Estimates for ideal, clean interfaces

formula; functional; remark; result
Pm-3m NdZn(100) on P-3m1 Ta2C(01-11); ML-estimated r²SCAN+rVV10; -; work of separation per unit area 2.9 J/m2
In4Sn3O12 (01-1) (P-1) covered by NbN (100) (Fm-3m); ML-estimated r²SCAN+rVV10; this method failed a lab check: work of separation; work of separation per unit area 2.3 J/m2
Cr(110) on HfSi(210) (FeB structure); ML-estimated r²SCAN+rVV10; this method has passed no lab check, and failed one on pairs that react; interface separation energy 3.7 J/m2
interface between Fe (110) and MgB2 (10−11); ML-estimated r²SCAN+rVV10; this method has passed no lab check, and failed one on pairs that react; interface separation energy 4 J/m2